ML-r2SCAN+rVV10 gives CdS2O6·6H2O (P-1, no. 2) (remark: without LO-TO splitting) a highest zone-center phonon of 3630 cm-1.
an ML model of a learned potential gives Si35.6O50.9N13.5 glass a density of 2.44 g/cm³.